Estimates, from a fitted model

For each compound: ML-estimated Young's modulus [GPa]; ML-estimated indentation hardness [GPa]
Tm₂H₃C₂O₃ = 104 5.1
Zr₄GaIr₃ = 142 8.7
Mn2Cr (P6222) = 220 7.5
AgLu(MoO₄)₂ = 80 4.61
Rb₄I₂O₉ (P6₃/mmc) = 37.8 1.37
Li₀.₈Ni₀.₂ = 22.0 0.434
Zr₂Ga₀.₂In₀.₈C = 205 4.70
TeP = 40.6 1.57
Bi₀.₁₄Sb₁.₈₆Te₃ = 47.9 0.60
Co₂Pt₃ = 249 2.36
Ni₃Pb = 145 3.36
HfAs₁.₅V₀.₅O₇ = 97 6.3
Ti₀.₅W₀.₅C = 519 29.5
Ta₀.₃₃Cu₀.₂₂Al₀.₄₃₆₅Sn₀.₀₁₃₅ = 244 9.3
Mn₂TiB₂ (Cmmm) = 382 16.6
Hf₀.₅₁Nb₀.₄₉B₂ = 558 18.9